{"formula": "AlOs3Ti2(01-11)", "sg": "P-3m1", "xc": "an ML model of the study of adsorption in HSE06+D4 (starting from r2SCAN's structures)", "CO adsorption energy (HSE06+D4) [eV]": -3.06}
{"formula": "takedaite (B2Ca3O6)", "xc": "ML-HSE06, on the structure from r2SCANh", "HSE06 electronic dielectric constant": 2.88}
{"formula": "Au4Ba3SbSi", "sg": "C2/m", "xc": "ML-r2SCAN", "ΔE_f [eV atom⁻¹]": -0.81}
{"formula": "amorphous indium silicon gallium tungsten oxide (Si/(In+Si+Ga+W) = 0.22, Ga/(In+Si+Ga+W) = 0.14, W/(In+Si+Ga+W) = 0.11)", "xc": "ML-r2SCAN", "remark": "a learned potential made the glass", "static dielectric constant": 12.1}
{"formula": "Al0.8125Ga0.1875As/Hg0.0625Mg0.9375S0.5625Se0.4375 on GaAs(110)", "xc": "ML-HSE06 with spin–orbit coupling", "remark": "this method failed a lab check", "conduction band offset ΔE_c (positive if lower in the first layer) [eV]": -0.22}
{"formula": "Te3Se4", "sg": "R-3m", "case": "(0001) surface", "xc": "ML-r2SCAN+rVV10", "E_surf [J/m2]": 0.16}
{"formula": "ZrAg4", "sg": "I4/m", "xc": "ML-r2SCAN", "intrinsic resistivity at 300 K [μΩ cm]": 20.1}
{"formula": "amorphous hafnium lutetium silicon oxide (Lu/(Hf+Lu+Si) = 0.2, Si/(Hf+Lu+Si) = 0.11)", "xc": "ML-r2SCAN", "remark": "a learned potential made the glass", "static dielectric constant": 16.1}
{"formula": "InGaP (In content 37.5%)–AlGaAs (Al content 6.25%) heterointerface, (001) orientation, at the in-plane lattice constant of AlAs0.6875P0.3125", "xc": "ML-HSE06 with spin–orbit coupling", "remark": "this method failed a lab check", "valence band offset ΔE_v (positive if lower in the second layer) [eV]": -0.46}
{"formula": "Ba6In2S5Te4", "sg": "C222", "xc": "ML-HSE06", "high-frequency relative permittivity": 5.54}
{"formula": "amorphous La47Mg26Y15Si12 oxide", "xc": "ML-r2SCAN", "remark": "a learned potential made the glass", "formation energy [eV atom⁻¹]": -3.37}
{"formula": "ordered Cd0.25Zn0.75S(230)", "sg": "Pmn21", "xc": "ML-r2SCAN+rVV10", "E_surf [J/m2]": 0.59}
{"formula": "KTa0.75Sb0.25O3–Ba0.5Pb0.5TiO3 heterointerface, (001) orientation, at the in-plane lattice constant of KNbO3", "xc": "an ML model of a dielectric-dependent hybrid with spin–orbit coupling", "remark": "this method failed a lab check", "conduction band offset ΔE_c (positive if lower in the first layer) [eV]": -0.35}
{"formula": "calcium(110)/silver copper sulfide (010) interface", "xc": "ML-r2SCAN+rVV10 with HSE06 band edges", "remark": "this method failed a lab check", "n-type SBH [eV]": 0.19}
{"formula": "C12H11IN2O", "sg": "P-1", "xc": "ML-r2SCAN+rVV10", "ΔE_f [eV atom⁻¹]": -0.04}
{"formula": "Ir3Mg2O14Sr3", "sg": "P1", "xc": "ML-r2SCAN", "remark": "without LO-TO splitting", "highest phonon wavenumber at q = 0 (without LO–TO splitting) [cm⁻¹]": 776}